Estimates, from a fitted model

For each compound: ML-estimated band gap E_g [electron-volts]; ML-estimated energy of formation [eV/atom]; ML-estimated volume per atom [Å³ per atom]; ML-estimated Hill shear modulus [GPa]
Tm4Te3S4 is 1.49 -1.89 26.7 24
FeBi4S8 is 0.66 -0.35 24.2 22
HoB66 is 0.92 -0.13 7.68 170
Na5LaMo4O16 [I4_1/a, tetragonal] is 3.88 -2.33 14.60 25
V2NiF0.8Se3.2 is 0.32 -1.04 16.95 36
La3Zr2O7 [P42/mnm] is 3.23 -3.71 14.85 64
LiY(TeO3)2 is 3.86 -2.06 14.81 27
Cu2P2S11Ti2 [Pnma, orthorhombic] is 1.23 -0.72 20.6 18
Li2Nd2Ti3Se10 is 0.47 -1.55 22.3 26
BaPF is 1.16 -2.53 22.7 26
KSmSnSe4 is 1.88 -1.30 30.6 12
Sr2SmTa0.99Nb0.01O6 is 4.38 -3.44 14.50 70
K4Sb6O5 is 1.38 -1.18 24.9 14
Li2CdSn3Te4S2 is 0.83 -0.57 27.1 14
BaCeCuTe3 is 1.27 -1.44 32.3 18
GaClO is 5.08 -1.89 18.45 21
NiS0.85O0.15 is 0.62 -0.55 13.59 53
Ge2Bi1.94Pr0.06Te5 is 0.34 -0.25 30.4 19
Zn7NiO8 is 3.34 -1.74 11.69 45
Co3Nb2O8 is 2.44 -2.15 11.07 55
Cu2.03Zn1.0192Hg0.0208Ge0.66Si0.31Se4 is 1.47 -0.46 21.6 28
HfS0.6Se1.4 [P-3m1] is 1.34 -1.58 24.2 26
Eu3Ag2S4 is 1.61 -1.67 23.7 28
Cu0.22Bi2Se0.6S2.4 is 0.75 -0.34 25.9 19